Estimated by a model fitted to DFT

When a lithium atom occupying a calcium lattice site complexed with a silicon atom occupying a calcium lattice site ($\mathrm{Li_{Ca}}$–$\mathrm{Si_{Ca}}$) in fluorite calcium fluoride is calculated with ML-DFT-HSE06, the binding energy of the complex (($\mathrm{Li_{Ca}}$-$\mathrm{Si_{Ca}}$)$^{3-}$ from $\mathrm{Li_{Ca}}^{-}$ + $\mathrm{Si_{Ca}}^{2-}$, positive means attraction) is -0.27 eV.
We ran estimated DFT-HSE06 on interstitial Be next to interstitial H in α-quartz SiO2 (space group P3221) and found that its binding energy of the complex (($\mathrm{Be_{i}}$-$\mathrm{H_{i}}$)$^{+}$ from $\mathrm{Be_{i}}^{0}$ + $\mathrm{H_{i}}^{+}$, positive means attraction) is 3.79 eV.
When a bromine atom occupying an oxygen lattice site complexed with a tantalum atom occupying a hafnium lattice site ($\mathrm{Br_{O}}$–$\mathrm{Ta_{Hf}}$) in monoclinic hafnia (space group P2$_{1}$/c, no. 14) is calculated with ML-predicted DFT-HSE06, the binding energy of the complex (($\mathrm{Br_{O}}$-$\mathrm{Ta_{Hf}}$)$^{+}$ from $\mathrm{Br_{O}}^{+}$ + $\mathrm{Ta_{Hf}}^{0}$, positive means attraction) is 0.32 eV.
When a carbon atom occupying a phosphorus lattice site complexed with a potassium atom occupying an indium lattice site ($\mathrm{C_{P}}$–$\mathrm{K_{In}}$) in cubic indium(III) phosphide (space group F$\bar{4}$3m, no. 216) is calculated with ML-predicted DFT-HSE06, the binding energy of the complex (($\mathrm{C_{P}}$-$\mathrm{K_{In}}$)$^{-}$ from $\mathrm{C_{P}}^{-}$ + $\mathrm{K_{In}}^{0}$, positive means attraction) is 0.62 eV.
When a substitutional aluminum impurity complexed with vanadium in an interstitial position in diamond cubic silicon is calculated with estimated DFT-HSE06 (remark: shallow levels aren't counted), the charge-state transition level (+/0) referenced to the VBM is 0.88 eV.
When S on O's site next to a vacancy of O in rhombohedral LaAlO3 (space group R-3c) is calculated with ML-predicted DFT-HSE06 (remark: shallow levels aren't counted), the charge-state transition level (8+/6+) referenced to the VBM is 0.2 eV.
When a niobium atom occupying an aluminum lattice site complexed with potassium in an interstitial position ($\mathrm{Nb_{Al}}$–$\mathrm{K_{i}}$) in α-aluminum oxide (space group R$\bar{3}$c, no. 167) is calculated with ML-predicted DFT-HSE06 (remark: shallow levels aren't counted), the charge-state transition level (0/-) referenced to the VBM is 6.98 eV.
When a niobium atom occupying a gallium lattice site complexed with lithium in an interstitial position ($\mathrm{Nb_{Ga}}$–$\mathrm{Li_{i}}$) in monoclinic gallium(III) oxide is calculated with estimated DFT-HSE06, the binding energy of the complex (($\mathrm{Nb_{Ga}}$-$\mathrm{Li_{i}}$)$^{+}$ from $\mathrm{Nb_{Ga}}^{0}$ + $\mathrm{Li_{i}}^{+}$, positive means attraction) is 0.1 eV.
We ran ML-predicted DFT-HSE06 on a germanium atom occupying a zirconium lattice site complexed with a phosphorus atom occupying a zirconium lattice site ($\mathrm{Ge_{Zr}}$–$\mathrm{P_{Zr}}$) in monoclinic zirconium dioxide and found that its binding energy of the complex (($\mathrm{Ge_{Zr}}$-$\mathrm{P_{Zr}}$)$^{3-}$ from $\mathrm{Ge_{Zr}}^{2-}$ + $\mathrm{P_{Zr}}^{-}$, positive means attraction) is 0.21 eV.
We ran ML-predicted DFT-r2SCAN on migration of the hafnium interstitial in garnet Y$_{3}$Al$_{5}$O$_{12}$ (q = 0) and found that its migration barrier is 1.12 eV.
When Be on Si's site next to Hf on Si's site in β-Si3N4 (space group P63/m) is calculated with estimated DFT-HSE06, the binding energy of the complex (($\mathrm{Be_{Si}}$-$\mathrm{Hf_{Si}}$)$^{-}$ from $\mathrm{Be_{Si}}^{-}$ + $\mathrm{Hf_{Si}}^{0}$, positive means attraction) is 0.42 eV.
When Nb on C's site next to W on C's site in 3C-SiC (space group F-43m) is calculated with ML-predicted DFT-HSE06, the binding energy of the complex (($\mathrm{Nb_{C}}$-$\mathrm{W_{C}}$)$^{2+}$ from $\mathrm{Nb_{C}}^{+}$ + $\mathrm{W_{C}}^{+}$, positive means attraction) is -0.09 eV.
When a carbon atom occupying an oxygen lattice site complexed with a tantalum atom occupying a tin lattice site ($\mathrm{C_{O}}$–$\mathrm{Ta_{Sn}}$) in rutile stannic oxide is calculated with estimated DFT-HSE06 (remark: shallow levels aren't counted), the charge-state transition level (3+/0) under the CBM is 0.7 eV.
We ran ML-DFT-HSE06 on In on B's site next to interstitial K in h-BN (space group P63/mmc) and found that its binding energy of the complex (($\mathrm{In_{B}}$-$\mathrm{K_{i}}$)$^{+}$ from $\mathrm{In_{B}}^{0}$ + $\mathrm{K_{i}}^{+}$, positive means attraction) is 0.66 eV.
We ran ML-estimated DFT-HSE06 on Cu on Zn's site next to interstitial K in wurtzite ZnO (space group P63mc) and found that its binding energy of the complex (($\mathrm{Cu_{Zn}}$-$\mathrm{K_{i}}$)$^{0}$ from $\mathrm{Cu_{Zn}}^{0}$ + $\mathrm{K_{i}}^{+}$ + e⁻, positive means attraction) is 0.87 eV.
We ran ML-estimated DFT-HSE06 on a chlorine atom occupying an arsenic lattice site complexed with a nitrogen atom occupying an arsenic lattice site ($\mathrm{Cl_{As}}$–$\mathrm{N_{As}}$) in zincblende gallium(III) arsenide (space group F$\bar{4}$3m, no. 216) and found that its binding energy of the complex (($\mathrm{Cl_{As}}$-$\mathrm{N_{As}}$)$^{0}$ from $\mathrm{Cl_{As}}^{0}$ + $\mathrm{N_{As}}^{0}$, positive means attraction) is 0.38 eV.